formula; space group; case; functional; remark; result
Ir2NbSi; Cmcm; -; ML-r2SCAN; -; lowest plasma frequency 2.78 eV
BaZrMoW2O11; #5; -; ML-r2SCAN; -; vibrational free energy (298 K) 36 meV/atom
ZrAgAu; #129; -; ML-r2SCAN; -; hydrostatic bulk modulus 131 GPa
ordered K1.5Na0.5BeH4; #164; -; ML-r2SCAN; -; hole Frohlich coupling 6.4
La2Cr2N5; #1; -; ML-r2SCAN; -; predicted least direct gap 0.39 eV
MnAlGe2; #166; -; ML-r2SCAN; -; largest atomic moment 3.15 μB
KMg10ScSn4; #166; -; ML-r2SCAN; -; Debye temperature 285 K
VPSe; P213; -; ML-r2SCAN; -; largest shear d 3.32 pC/N
ZnAs2; #14; calculated at 300 K; ML-r2SCAN; -; isochoric heat capacity 1.67 MJ/(m³ K)
Sr3CeHf4Ni6O15; Pm; -; ML-r²SCAN+U; -; spin polarisation at Fermi level -57 %
LiGaO2(100)–TiAl(101) interface; -; -; ML-r²SCAN+rVV10; this method failed a lab check; work of adhesion (at most twice the metal's surface energy) 2.45 J/m²
Rh4InRu3; #47; -; ML-r2SCAN; -; elastic constant (C66) 160.0 GPa
Ga4Co17Pd3; #225; -; ML-r2SCAN; -; spin polarisation at Fermi level -59 %
BaScP2; #166; -; ML-r²SCAN+rVV10; -; unscreened plasma energy of free electrons 3.34 eV
O12H28Br12Cu6Mn4Pb; R-3; -; ML-r²SCAN shifted to the HSE06 gap with spin–orbit coupling; -; refractive index at 589 nm (across c) 1.97
Lu2N2In; #65; -; ML-r2SCAN; -; elastic constant (C12) 64 GPa